A fitted model's guesses (not calculations).

Bi2O2Se (101) surface in I4/mmm, from the bulk band edges; ML-HSE06 hybrid DFT; E_vac − E_VBM 4.59 eV
Sc2O3 (110) covered by Al3Sc (111); ML-r²SCAN+rVV10 (remark: this method failed a lab check); work of separation 1.14 J/m2
Ta4Se9 in P3m1; ML-r²SCAN+rVV10; plasma frequency ωp 2.00 eV
ZnIn2Se4 (100) (I-4) grown on Al4SiC4 (10-10) (P6_3mc); ML-r²SCAN+rVV10 with HSE06 band edges; band offset VBM(film) − VBM(substrate) -0.34 eV
AlCd2AgS4 in I-42m, Si-on-Al substitution (Si_Al); ML-r²SCAN with HSE06 band edges (remark: further charges may be stable); ε(+1/0) − Ev 2.45 eV
AlZnLiO3 in Cc; ML-r2SCAN meta-GGA; isotopically pure average lattice thermal conductivity at 300 K (r2SCAN, BTE) 16.7 W/m·K
MgSrPCl in P4/nmm, neutral Cl monovacancy (V_Cl), Cl-rich; ML-r2SCAN meta-GGA; E_f 4.74 eV
stack of two HfSe3 monolayers; ML-r²SCAN+rVV10 (remark: this method failed a lab check); work of separation 0.339 J/m2